Compound & Functional & Remark & low-frequency dielectric constant \\
\hline
amorphous Sc74La16Si10 oxide & ML-r²SCAN & a learned potential made the glass & 19 \\